Surrogate-model predictions

Compound & Space group & System & Functional & Remark & Result \\
\hline
Si2N2O & Cmc21 & extra H atom between lattice sites paired with the Hf-on-Si substitution at nearest-neighbour distance & ML-estimated HSE06 & shallow levels aren't counted & E(-1/-3) − E_VBM 6.61 eV \\
SnO & - & Br(i)^+1, tetragonal & ML-r2SCAN & - & migration enthalpy 0.77 eV \\
bixbyite In2O3 & - & complex of Ti on the In sublattice and N occupying one O site at nearest-neighbour separation & ML-HSE06 & shallow levels aren't counted & +5/+4 level, VBM-referenced 0.61 eV \\
rhombohedral perovskite LaAlO3 & - & complex of a single Al vacancy and W at a site normally held by Al at nearest-neighbour separation & ML-estimated HSE06 & shallow levels aren't counted & transition level above valence band (-1/-2) 3.99 eV \\
α-quartz SiO2 & - & complex of tellurium on the oxygen site and a V_O vacancy & ML-estimated HSE06 & shallow levels aren't counted & transition level for +2/0 relative to the VBM 2.83 eV \\
monoclinic HfO2 & - & As atom occupying an O site next to Mg substituting for Hf & ML-estimated HSE06 & - & binding energy of the neutral pair 4.05 eV \\
diamond cubic Si & - & Mn_i defect paired with Bi substituting for Si at nearest-neighbour distance & surrogate HSE06 & - & charge-conserving binding energy for Bi_Si(+1) + Mn_i(+1) → Bi_Si–Mn_i(+2) -0.16 eV \\
β-Ga2O3 & - & one Zr atom in place of a host Ga atom directly beside Zr at a site normally held by Ga & ML-predicted HSE06 & - & binding energy for all-neutral constituents -0.31 eV \\
wurtzite ZnO & - & Te interstitial in charge state 0 & ML-estimated HSE06 & - & diffusion barrier 0.82 eV \\
Al2O3 & C2/m & As_int [+3], θ-phase & estimated HSE06 & - & hopping barrier for long-range diffusion 1.16 eV \\
cubic GaSb & - & F interstitial paired with a F_i interstitial & surrogate HSE06 & shallow levels aren't counted & energy of the 0/-2 transition above the valence band top 0.45 eV \\
4H-SiC & P63mc & H_i defect with Cu at an interstitial site as its nearest neighbour & ML-predicted HSE06 & - & binding energy (positive if they attract) (Cu_i(+1) + H_i(-1) → Cu_i–H_i(0)) 1.19 eV \\